# A fitted model's guesses for possibly hypothetical materials (not calculations)

ML-r2SCAN+rVV10 gives a-Ti₃₉Ge₂₅Se₃₆ (at.%) (remark: a learned potential made the glass) a modulus of elasticity of 69 GPa. ML-r²SCAN gives Co₈₄Sc₈Zr₈ metallic glass (at.%) (remark: a learned potential made the glass; the modulus is about 15% above a fully relaxed glass's) a modulus of elasticity of 134 GPa. ML-r²SCAN predicts that Al₄₆Ta₂₃Si₃₁ metallic glass (at.%) (remark: a learned potential made the glass; the modulus is about 15% above a fully relaxed glass's) has a modulus of elasticity of 140 GPa. ML-r2SCAN+rVV10 predicts that amorphous Hf91Mg6Nb3 oxide (remark: a learned potential made the glass) has a modulus of elasticity of 149 GPa. ML-r2SCAN+rVV10 gives amorphous As32Ge24Se30S14 (remark: a learned potential made the glass) a modulus of elasticity of 23 GPa. ML-r2SCAN+rVV10 gives a-(Y₂O₃)₀.₂₇₄(HfO₂)₀.₅₁₉(Al₂O₃)₀.₂₀₇ (remark: a learned potential made the glass) a modulus of elasticity of 133 GPa. ML-r2SCAN+rVV10 gives a-(TiO₂)₀.₇₃₂(BaO)₀.₂₃₇(La₂O₃)₀.₀₃₁ (remark: a learned potential made the glass) a modulus of elasticity of 85 GPa. ML-r2SCAN+rVV10 predicts that a-Ge₂₃Sb₅₀Te₂₇ (at.%) (remark: a learned potential made the glass) has a modulus of elasticity of 31 GPa. ML-r²SCAN gives amorphous Fe53Co29B18 (remark: a learned potential made the glass; the modulus is about 15% above a fully relaxed glass's) a modulus of elasticity of 173 GPa. ML-r²SCAN predicts that Al₆₉Ta₁₆B₁₅ metallic glass (at.%) (remark: a learned potential made the glass; the modulus is about 15% above a fully relaxed glass's) has a modulus of elasticity of 130 GPa. ML-r²SCAN predicts that Fe₇₅Lu₇P₁₈ metallic glass (at.%) (remark: a learned potential made the glass; the modulus is about 15% above a fully relaxed glass's) has a modulus of elasticity of 134 GPa. ML-r2SCAN+rVV10 gives amorphous B69H15N16 at 2.446 g/cm³ (remark: a learned potential made the glass) a modulus of elasticity of 348 GPa. ML-r2SCAN+rVV10 gives a-Ge₅₆H₄₄ (mass density 1.951 g cm⁻³) (remark: a learned potential made the glass) a modulus of elasticity of 64 GPa. ML-r2SCAN+rVV10 predicts that a-(SiO₂)₀.₈₄(ZrO₂)₀.₁₆ (remark: a learned potential made the glass) has a modulus of elasticity of 66 GPa. ML-r2SCAN+rVV10 predicts that a-(TiO₂)₀.₅₈(WO₃)₀.₄₂ (remark: a learned potential made the glass) has a modulus of elasticity of 65 GPa. ML-r2SCAN+rVV10 predicts that amorphous Sb10Te64Se26 (remark: a learned potential made the glass) has a modulus of elasticity of 19 GPa.